Learned estimates of DFT results for known or invented materials (not first-principles results):

[ML-r2SCAN] Fe2S8SiZn3 (Pc): Young's modulus = 57 GPa
[ML-HSE06] O6SSeV (P2_1/c): birefringence = 0.118
[ML-r2SCAN] NTiZr2 (R-3m): Young's modulus = 169 GPa
[ML-r²SCAN with HSE06 band edges] C2H4N2O4 (P-1), hydrogen vacancy (VH), optimal growth conditions for forming the defect (remark: further charges may be stable): formation energy with Fermi level at valence band top (charge -1) = 5.09 eV
[ML-r2SCAN] Cr2O8PbPd (P-3): hole density of states mass = 6.8 m_e
[ML-r2SCAN] Hf4Ta3Zn2Fe16W (P4/m): wavelength (dip in reflectance) = 474 nm
[ML-r²SCAN+rVV10] Sr2TlGeN (P21/c): reflectance (633 nm) = 39.6 %
[ML-r2SCAN] Pt2Sr2Zn (Immm): resistivity times mean free path along worst axis = 24.5 ×10⁻¹⁶ Ω m²
[ML-r2SCAN] AlGePd4 (Pmc2_1): interband ε2 (2 eV) = 19.3
[ML-r2SCAN] Fe2GeRh (Pmm2): unscreened plasma energy of free electrons = 5.01 eV
[ML-r2SCAN] B2Fe2Pd (I4/mmm): Poisson ratio = 0.301
[ML-r2SCAN] Au3Ba2GaMnSn (C2): width of hyperbolic range = 0.000 eV